Predictions of a model fitted to DFT for materials that may not exist (not first-principles results)

Cu2ScAlO4 (No. 65) by ML-r2SCAN, without spin-orbit coupling, over all directions -> electron effective mass m* 0.79 m0
BaSr2YNiWO8(1-11) surface (No. 2), from the bulk band edges by ML-r2SCAN+U -> valence band maximum below the vacuum level 3.56 eV
Al2O3/Pb3Y interface by ML-r²SCAN (remark: a learned potential made the glass; this method failed a lab check) -> effective work function 3.78 eV
LaMgSn (No. 139) by ML-r²SCAN -> predicted E_g 0.00 eV
RuAl2 (111) on top of WSe2 (0001) by ML-r2SCAN+rVV10 with HSE06 band edges -> hole barrier from RuAl2 into WSe2 1.24 eV
ScNb2N3 (R-3m) by ML-r²SCAN -> intraband plasma frequency 3.85 eV
Ge0.9Hf0.1O2–GaN interface by ML-r2SCAN with hybrid band edges (remark: a learned potential made the glass; this method failed a lab check) -> electron barrier height 1.08 eV
AgZn2GaSe4 (I-42m) by ML-HSE06 with spin-orbit coupling where it matters, averaged at 300 K, over all directions -> average effective mass of holes with the HSE06 hybrid functional 0.69 m0
InGa4BiB2O12 (No. 148) by ML-PBE0 -> static k value 17.6
Sc3MgO (No. 63) by ML-r²SCAN -> intraband plasma frequency 2.54 eV
La3FeGaS7(10-10) surface (No. 173) by an ML model of the study of adsorption in HSE06 (starting from r2SCAN+rVV10's structures) -> oxygen adsorption energy calculated with the HSE06 hybrid functional 0.60 eV
Sc3Ti6N8 (P-31m) by ML-r²SCAN -> bulk modulus B_0 236 GPa
LiGdH2O (No. 12), oxygen-site nitrogen, in the growth that favours it most by ML-r2SCAN+rVV10 with HSE06 band edges (remark: further charges may be stable) -> formation energy with the Fermi level at midgap 1.57 eV
LuTi3Al4Ga4 (No. 62) by ML-r²SCAN -> ρ(300 K) 45.0 μΩ·cm
a-Se92W8 by ML-r2SCAN+rVV10 (remark: a learned potential made the glass) -> mass per unit volume 4.46 g/cm³
Y3AlC (No. 221) by ML-r2SCAN, quasi-harmonic to first order -> mean linear thermal expansion coefficient at 300 K from r2SCAN 7.4 10⁻⁶/K
NiV3O8 (No. 1) by ML-r2SCAN+U and HSE06 -> static k value 20.8
BaZrO3 (100) covered by BP (110) by ML-r2SCAN+rVV10 (remark: this method failed a lab check) -> work of separation 0.92 J m⁻²
Li4PbO4(01-1) surface (No. 2) by ML-r2SCAN+rVV10 -> valence band maximum below the vacuum level 5.58 eV
InAl7N8 (Cm), Cr on In's site by ML-HSE06 (remark: further charges may be stable) -> E(+/0) - E_VBM 2.48 eV
ZnO (10−10) (wurtzite structure) with a NiAl (110) overlayer by ML-r2SCAN+rVV10 with HSE06 band edges -> Schottky barrier height for electrons -0.05 eV
P63/mmc Tb(10-10) on Fm-3m LiF(100) by ML-r2SCAN+rVV10 with HSE06 band edges (remark: this method failed a lab check; 4f levels left out) -> Schottky barrier height for electrons 4.11 eV
amorphous Ge16Se84 by ML-r2SCAN+rVV10 (remark: a learned potential made the glass) -> mass per unit volume 4.18 g/cm³
Ir2FeSn(210) surface (No. 225) by ML-RPBE -> RPBE-calculated hydrogen adsorption energy ΔE_H* -0.51 eV